| formula | space group | system | functional | result |
|---|---|---|---|---|
| tetragonal Ca2AuIn (1 1 0) | P4/mmm, #123 | - | ML-BEEF-vdW, on RPBE's structures | E_ads(H) from BEEF-vdW -0.28 eV |
| ScIn4Co4Pt3 | P3m1 | (10-13) surface | ML-r2SCAN meta-GGA | E_ads of NH3 (r2SCAN) -1.11 eV |
| rhombohedral FeCo4Zn3 (10-11) | R3, #146 | - | ML-r2SCAN meta-GGA | E_ads of H2O (r2SCAN) -0.56 eV |
| Ti3BN | Cmcm | (130) surface | an ML model of the study of adsorption in HSE06+D4 (starting from r2SCAN's structures) | H* adsorption energy ΔE_ads (hybrid DFT, HSE06+D4) -1.57 eV |
| Sn3W15S19 | P21/m | (100) surface | ML-RPBE | RPBE adsorption energy of S 0.10 eV |
| CrP2 | Cmc21 | (100) surface | ML-RPBE | ΔE_ads(CO) at the RPBE level -1.25 eV |
| orthorhombic LaAl4Si2 (0 4 1) | Cmmm, #65 | - | an ML model of the study of adsorption in HSE06+D4 (starting from r2SCAN's structures) | N* adsorption energy ΔE_ads (hybrid DFT, HSE06+D4) -1.23 eV |
| tetragonal Gd8Tl3Zn4Pt (0 0 1) | P4/mmm, #123 | - | ML-RPBE | RPBE adsorption energy of H -0.50 eV |
| rhombohedral Hf2NbSi5Ir8Rh3 (10-17) | R-3m, #166 | - | ML-r2SCAN meta-GGA | ΔE_H* (r2SCAN) -0.88 eV |
| orthorhombic NaBaSi (0 1 1) | Cmcm, #63 | - | an ML model of the study of adsorption in HSE06+D4 (starting from r2SCAN's structures) | S* adsorption energy ΔE_ads (hybrid DFT, HSE06+D4) -2.57 eV |
| tetragonal LiAl3Ni10PdPt (1 0 0) | I4mm, #107 | - | ML-BEEF-vdW, on RPBE's structures | E_ads(S) from BEEF-vdW -2.32 eV |
| rhombohedral Ba3Pd2 (10-11) | R-3, #148 | - | ML-RPBE | RPBE adsorption energy of C 3.36 eV |